{"compound": "Pm-3m Cu3Au (100) contact on Cmc2_1 BaMgF4 (010)", "method": "ML-r2SCAN+rVV10 with HSE06 band edges", "remark": "this method failed a lab check", "electron injection barrier [eV]": 2.9}
{"compound": "P6_3/mmc Dy (10-11) contact on P2_1/c As2S3 (010)", "method": "ML-r2SCAN+rVV10 with HSE06 band edges", "remark": "this method failed a lab check; 4f levels left out", "electron injection barrier [eV]": 1.4}
{"compound": "Im-3m Ra(110) on C2/m GaTe(20-1)", "method": "ML-r2SCAN+rVV10 with HSE06 band edges", "remark": "this method failed a lab check", "electron injection barrier [eV]": 0.8}
{"compound": "Pbcn Mo2C (010) contact on Fm-3m MgO (100), fit 2", "method": "ML-r2SCAN+rVV10 with HSE06 band edges", "remark": "this method failed a lab check", "electron injection barrier [eV]": 2.7}
{"compound": "Im-3m Fe (100) contact on P-3m1 CaMg2Sb2 (0001)", "method": "ML-r2SCAN+rVV10 with HSE06 band edges", "remark": "this method failed a lab check", "electron injection barrier [eV]": 0.3}
{"compound": "Pm-3m Ni3Ge (110) contact on Pnma Ca2GeO4 (010), fit 2", "method": "ML-r2SCAN+rVV10 with HSE06 band edges", "remark": "this method failed a lab check", "electron injection barrier [eV]": 1.4}
{"compound": "Cmcm TiSi2(010) on R-3c InF3(01-12)", "method": "ML-r2SCAN+rVV10 with HSE06 band edges", "remark": "this method failed a lab check", "electron injection barrier [eV]": 0.4}
{"compound": "P2_13 PdGa (110) contact on Pa-3 RuSe2 (100)", "method": "ML-r2SCAN+rVV10 with HSE06 band edges", "remark": "this method failed a lab check", "electron injection barrier [eV]": 0.0}